Neural-network predictions for known or invented materials (not calculations):

Formula  Space group  Functional  Volume [Å³ per atom]
Li7PN4  P42/nmc, #137  ML-r²SCAN  8.41
NaZn8Sb  P4/nmm  ML-r²SCAN+rVV10  17.5